amorphous Si47C36Ni17 oxide
functional: ML-r2SCAN with HSE06's shift
remark: a learned potential made the glass; this method failed a lab check
predicted Tauc optical gap: 5.7 eV

glassy As₂₄Bi₅₇Se₁₉
functional: ML-r2SCAN with HSE06's shift
remark: a learned potential made the glass; this method failed a lab check
predicted Tauc optical gap: 0.7 eV

glassy As₃₉Cu₈Sb₂₅Te₂₈
functional: ML-r2SCAN with HSE06's shift
remark: a learned potential made the glass; this method failed a lab check
predicted Tauc optical gap: 0.5 eV

amorphous Ge18S24Se58
functional: ML-r2SCAN with HSE06's shift
remark: a learned potential made the glass; this method failed a lab check
predicted Tauc optical gap: 1.9 eV

melt-quenched amorphous Sb₁₆Zn₄₅Zr₃₉
functional: ML-r2SCAN with HSE06's shift
remark: a learned potential made the glass; this method failed a lab check
predicted Tauc optical gap: 2.4 eV

glassy Ge₀.₄W₀.₃Te₀.₃
functional: ML-r2SCAN with HSE06's shift
remark: a learned potential made the glass; this method failed a lab check
predicted Tauc optical gap: 1.3 eV

glassy Si₀.₇₄Zr₀.₂₆O₂
functional: ML-r2SCAN with HSE06's shift
remark: a learned potential made the glass; this method failed a lab check
predicted Tauc optical gap: 5.9 eV

amorphous P29Ge27Te18S26
functional: ML-r2SCAN with HSE06's shift
remark: a learned potential made the glass; this method failed a lab check
predicted Tauc optical gap: 0.8 eV